Estimated by a model fitted to DFT

We ran estimated r²SCAN+rVV10 on Pm-3m CoGa(110) on Fm-3m ThSe(100) and found that its work of separation is 2.51 J/m².
We ran estimated r²SCAN+rVV10 on Ca2PI(10-14) [R-3m] covered by Nb3Sn(110) [Pm-3n] (remark: this method failed a lab check: work of separation) and found that its work of separation is 1.53 J/m².
We ran estimated r²SCAN+rVV10 on Fm-3m YH2(111) on P6/mmm ThIr5(0001) and found that its work of separation is 3.41 J/m².
We ran estimated r²SCAN+rVV10 on Fm-3m Al(111) on P3121 GaPO4(10-10) (remark: this method failed a lab check: work of separation) and found that its work of separation is 0.79 J/m².